Crystal & Space group & System & Method & Remark & Result \\
\hline
hexagonal Ir$_{2}$CuO$_{5}$ & P6$_{3}$/mmc & - & ML-r2SCAN+U & - & α$_{V}$/3 at 300 K 6.3 ppm/K \\
tetragonal NaRb$_{5}$O$_{2}$Se & P4/mmm & (100) face & ML-r2SCAN+rVV10 & - & E$_{surf}$ 0.31 J/m^2 \\
amorphous Ta$_{0.41}$Ga$_{0.29}$Nb$_{0.24}$Se$_{0.06}$ & - & - & ML-r2SCAN+rVV10 & a learned potential made the glass & Young's modulus 144 GPa \\
tetragonal Ag$_{2}$Ca$_{3}$O$_{6}$ & I4/mmm & O diffusing interstitially, ion charge: -2, path: the easiest & ML-r2SCAN on a learned potential's paths & - & migration barrier E$_{m}$ 1.09 eV \\